Estimated by a model fitted to DFT

{"formula": "o-HfO2", "sg": "Pca21", "case": "complex of substitutional Ni on the Hf sublattice and a vacant Hf site", "xc": "surrogate HSE06", "binding energy (positive if they attract) (Fermi level at the host's own trapped hole's level) [eV]": -0.54}
{"formula": "4H-SiC", "sg": "P63mc", "case": "silver atom occupying a carbon site next to sulfur in place of one carbon atom", "xc": "surrogate HSE06", "remark": "shallow levels aren't counted", "E(+1/0) − E_VBM [eV]": 1.51}
{"formula": "silicon", "case": "vacancy-assisted Fe on Si sites (with V_Si), q = -2", "xc": "ML-HSE06", "long-range migration barrier [eV]": 1.64}
{"formula": "monoclinic Ga2O3", "case": "Sr at a Ga site paired with an extra, interstitial H atom", "xc": "ML-HSE06", "remark": "shallow levels aren't counted", "+1/0 level relative to the VBM [eV]": 0.61}
{"formula": "wurtzite GaN", "sg": "P63mc", "case": "zirconium in place of one gallium atom paired with an extra, interstitial hydrogen atom", "xc": "ML-predicted HSE06", "binding energy in the neutral charge state [eV]": 1.94}
{"formula": "θ-Al2O3", "case": "vanadium in an interstitial position next to nickel on the aluminum site", "xc": "ML-predicted HSE06", "remark": "shallow levels aren't counted", "ε(−1/−2) − E_v [eV]": 6.15}